* triclinic Cd₄Ge₂O₇(O₃) in P-1, no. 2: ML-r2SCAN meta-GGA ΔE_f -1.29 eV atom⁻¹
* Ba4Cu3O7 in P42/mmc: ML-r2SCAN+U ΔE_f -2.04 eV atom⁻¹
* monoclinic VMo₂P₇Pd₆ in Pm, no. 6: ML-r2SCAN meta-GGA ΔE_f -0.52 eV atom⁻¹
* trigonal DyAlIrO₆ in P-31c, no. 163: ML-r2SCAN meta-GGA ΔE_f -2.33 eV atom⁻¹
* rhombohedral Mg₂ZnGa₃Te₃As₃ in R3m, no. 160: ML-HSE06 hybrid DFT ΔE_f -0.59 eV atom⁻¹
* tetragonal YRh₃Ca in I4mm, no. 107: ML-r2SCAN meta-GGA ΔE_f -0.52 eV atom⁻¹
* tetragonal Ba₂ScZrSe₆ in I4/mmm, no. 139: ML-r2SCAN+rVV10 ΔE_f -1.88 eV atom⁻¹
* orthorhombic AgSc₅Sn₆ in Cmmm, no. 65: ML-r2SCAN meta-GGA ΔE_f -0.53 eV atom⁻¹
* monoclinic Rb₄Be₃HgCl₁₂ in P2/m, no. 10: ML-r2SCAN meta-GGA ΔE_f -1.83 eV atom⁻¹
* cubic K₅Ba₃Sb₄Zr₄O₂₄ in P-43m, no. 215: ML-DFT-LDA ΔE_f -2.67 eV atom⁻¹
* Ga3Sb3N8 in P31c: ML-HSE06 hybrid DFT ΔE_f 0.12 eV atom⁻¹
* orthorhombic Ta₈Ti₃Ir₄Au in Ima2, no. 46: ML-r2SCAN meta-GGA ΔE_f -0.51 eV atom⁻¹